Machine-learning estimates for materials that may not exist (not simulated directly)

1. Ni(111) on Ta2O5(110) (B-type pentoxide structure): ML-r2SCAN+rVV10 (remark: this method failed a lab check) work of separation W_sep 1.4 J/m^2
2. Nb(110) on MgCO3(10−14) (calcite structure): ML-r2SCAN+rVV10 (remark: this method failed a lab check) work of separation W_sep 0.8 J/m^2
3. Ag(001) on NaCl(110) (rock salt structure): ML-r2SCAN+rVV10 (remark: this method failed a lab check) work of separation W_sep 0.5 J/m^2
4. Bi (0001) bonded to C-terminated W2C (110): ML-r2SCAN+rVV10 (remark: this method failed a lab check) work of separation W_sep 1.0 J/m^2
5. Al (001) bonded to SnO2 (110): ML-r2SCAN+rVV10 (remark: this method failed a lab check) work of separation W_sep 2.0 J/m^2
6. CuZn (110) bonded to Li2O (111): ML-r2SCAN+rVV10 (remark: this method failed a lab check) work of separation W_sep 0.5 J/m^2
7. Au (001) bonded to MoO3 (100): ML-r2SCAN+rVV10 (remark: this method failed a lab check) work of separation W_sep 0.5 J/m^2
8. AgMg (110) bonded to Ti-terminated Ti5Si3 (0001): ML-r2SCAN+rVV10 (remark: this method failed a lab check) work of separation W_sep 2.2 J/m^2